# Approximate values from a learned model for known or invented materials (not first-principles results)

ML-DFT (r2SCAN) gives tetragonal MgNiPt2 (space group I4/mmm, No. 139) a cohesive energy of 4.94 eV/atom.
ML-DFT (r2SCAN) predicts that Nb2CuC (space group P63/mmc) has a resistivity times mean free path along best axis of 10.2 ×10⁻¹⁶ Ω m².
ML-DFT (r2SCAN) predicts that hexagonal Nb2VGaN2O6 (space group P-62c, No. 190) has an electron mass (in the ab plane) of 1.58 m_e.
ML-DFT (r2SCAN) predicts that monoclinic Li2CrVPd4 (space group P2/m, No. 10) has a net magnetic moment of 0.000 μB per atom.
ML-DFT (r2SCAN) gives trigonal La3Ti12In6Ni17 (space group P-3, No. 147) an interband ε2 (3 eV) of 18.0.
ML-DFT (r2SCAN) gives Sr3Mg7Sn10Ir14Pd2 (space group Pmm2) a reflectance (633 nm) of 54.6 %.
ML-DFT (r2SCAN) predicts that the (201) surface of orthorhombic Mg2Ir3Al9 (space group Cmcm, No. 63) has a tensile surface stress averaged over directions of 1.38 N/m.
ML-HSE06, on the structure from r²SCAN, of the electrons alone, at long wavelengths gives Ti2Nb3V3O16 (space group P-1) a birefringence of 0.124.